According to ML-r²SCAN+rVV10, C9H14F5PSe (space group P21) has a C13 of 6 GPa.
According to ML-r2SCAN, tetragonal GaRuPt2La (space group I-4m2) has a C13 of 122 GPa.